Neural-network predictions for real and hypothetical materials (not first-principles results):

When Ti5Au2Al (I4/mmm, No. 139) is calculated with ML-r2SCAN meta-GGA (remark: without LO-TO splitting), the highest Γ-point phonon frequency is 331 cm-1.

We ran ML-r²SCAN+rVV10 on HgTiTeO6 (P1) (remark: without LO-TO splitting) and found that its highest Γ-point phonon frequency is 768 cm-1.